A fitted model's guesses for known or invented materials (not calculations)

When Zr2TiN4 [Amm2] is calculated with ML-r2SCAN, quasi-harmonic to first order, the r2SCAN-calculated average linear thermal expansivity at room temperature is 8.9 ppm/°C.
When hexagonal ordered Zr$_{0.75}$Ti$_{0.25}$C [P-6m2] is calculated with ML-DFT-r2SCAN, the mean linear CTE at room temperature is 6.6 ppm/°C.
When rhombohedral tin telluride (SnTe$_{2}$) [R-3m] is calculated with ML-r2SCAN+rVV10, the mean linear CTE at room temperature is 13.6 ppm/°C.
We ran ML-r2SCAN+rVV10 on SnS [I-4m2] and found that its mean linear CTE at room temperature is 14.7 ppm/°C.
When orthorhombic thorium germanide (ThGe$_{2}$) [Cmcm] is calculated with ML-r2SCAN, quasi-harmonic to first order, the r2SCAN-calculated average linear thermal expansivity at room temperature is 11.4 ppm/°C.
We ran ML-DFT-r2SCAN on monoclinic Ca-Pd-Al compound CaPd$_{3}$Al [Cm] and found that its mean linear CTE at room temperature is 13.0 ppm/°C.
We ran ML-DFT-r2SCAN on orthorhombic scandium vanadium boride (Sc$_{2}$VB$_{5}$) [Cmcm] and found that its mean linear CTE at room temperature is 6.0 ppm/°C.
We ran ML-r2SCAN+rVV10, quasi-harmonic to first order on MgAlAsS [Pmm2] and found that its r2SCAN-calculated average linear thermal expansivity at room temperature is 4.8 ppm/°C.
We ran ML-r2SCAN+rVV10, quasi-harmonic to first order on triclinic SrBiO$_{2}$Cl [P1] and found that its r2SCAN-calculated average linear thermal expansivity at room temperature is 14.6 ppm/°C.
We ran ML-r2SCAN, quasi-harmonic to first order on monoclinic Ba-Sr-Ca compound Ba$_{2}$Sr$_{5}$Ca$_{5}$ [C2/m] and found that its r2SCAN-calculated average linear thermal expansivity at room temperature is 20.0 ppm/°C.
We ran ML-DFT-r2SCAN on orthorhombic barium radium oxide (BaRa$_{3}$O$_{4}$) [Cmmm] and found that its mean linear CTE at room temperature is 15.8 ppm/°C.
We ran ML-r2SCAN+rVV10 on monoclinic Na$_{3}$La$_{4}$CePu$_{2}$S$_{12}$ [C2/m] and found that its mean linear CTE at room temperature is 12.5 ppm/°C.
When trigonal lithium strontium titanium oxide (Li$_{2}$SrTiO$_{4}$) [P3$_{1}$21] is calculated with ML-r2SCAN, quasi-harmonic to first order, the r2SCAN-calculated average linear thermal expansivity at room temperature is 13.1 ppm/°C.
We ran ML-DFT-r2SCAN on Mo2Ga2C [P63/mmc] and found that its mean linear CTE at room temperature is 7.7 ppm/°C.
When rhombohedral NiGeF$_{6}$ [R-3] is calculated with ML-r2SCAN, quasi-harmonic to first order, the r2SCAN-calculated average linear thermal expansivity at room temperature is 20.7 ppm/°C.
When Zr3CoRu2 [P4/mmm] is calculated with ML-r2SCAN, quasi-harmonic to first order, the r2SCAN-calculated average linear thermal expansivity at room temperature is 7.0 ppm/°C.
We ran ML-DFT-r2SCAN on tetragonal Si$_{3}$C [P-4m2] and found that its mean linear CTE at room temperature is 4.0 ppm/°C.
We ran ML-r2SCAN, quasi-harmonic to first order on tetragonal Tl$_{2}$VBi$_{2}$PdO$_{8}$ [I4/mmm] and found that its r2SCAN-calculated average linear thermal expansivity at room temperature is 12.6 ppm/°C.
We ran ML-r2SCAN+rVV10, quasi-harmonic to first order on monoclinic BiSc$_{4}$TeSe$_{2}$ [P2/m] and found that its r2SCAN-calculated average linear thermal expansivity at room temperature is 13.5 ppm/°C.
We ran ML-DFT-r2SCAN on orthorhombic LaZr$_{2}$AsC$_{10}$ [Amm2] and found that its mean linear CTE at room temperature is 5.7 ppm/°C.
When orthorhombic cobalt iridium phosphide (CoIr$_{2}$P) [Cmcm] is calculated with ML-r2SCAN, quasi-harmonic to first order, the r2SCAN-calculated average linear thermal expansivity at room temperature is 8.8 ppm/°C.
When trigonal yttrium indium arsenide (YIn$_{2}$As$_{3}$) [P3m1] is calculated with ML-r2SCAN+rVV10, the mean linear CTE at room temperature is 6.1 ppm/°C.
When MgSe [F-43m] is calculated with ML-r2SCAN, quasi-harmonic to first order, the r2SCAN-calculated average linear thermal expansivity at room temperature is 5.8 ppm/°C.
We ran ML-r2SCAN+rVV10, quasi-harmonic to first order on trigonal magnesium cadmium bismuth arsenide (Mg$_{4}$Cd$_{2}$Bi$_{7}$As$_{3}$) [P-31m] and found that its r2SCAN-calculated average linear thermal expansivity at room temperature is 16.5 ppm/°C.